Estimates, from a fitted model

For each compound: ML-estimated band gap [electron volts]; ML-estimated enthalpy of formation [eV/atom]
Cl13 Gd3 Nb2 S4 Se27: 1.60 -0.74
LiB2.88Al0.12: 1.83 -0.26
Ne0.97In0.03: 16.60 -1.6
Ca10Ge16Bi0.12B5.88O51: 5.41 -2.5
K0.05Li0.95InO2: 4.10 -2.0
Zr0.96Ti0.04S3 [P2_1/m]: 1.93 -1.6
Ag4 Ce1 P12: 0.76 -0.29
H6C5SO4F [P-1]: 4.47 -0.52
Al2 Ge2 K1 P1 S6: 2.84 -0.9
Ag2 Cd1 Ge1 Nb6 O19: 2.99 -2.4
Cl1 Co1 O3 V1: 1.85 -1.9
Fe5 Na4 O29 Ru9 Zn3: 0.78 -1.5
F1 Pt1 S1: 1.41 -0.8
Te5.1Ge0.9IrCl3: 1.08 -0.46
In3 Nb3 O22 Ru2 Sr6: 1.91 -2.6
Mn0.01S0.99O2 [Pmc21]: 3.42 -1.2
RuAs0.98P0.02S [P21/c]: 1.14 -0.56
Sm2OCl4: 5.27 -3.0
AgGaSnS4: 2.35 -0.60
Mg1.74Cu0.26O3: 2.27 -2.2
SnS1.86Se0.14: 1.99 -0.52
La0.25Y0.75N5Si3 [P2_12_12_1]: 4.66 -1.5
La0.1Y0.9TiO3 [Pnma]: 1.13 -3.6
Sr1.8Ba0.2Ge [Fm-3m]: 0.80 -0.59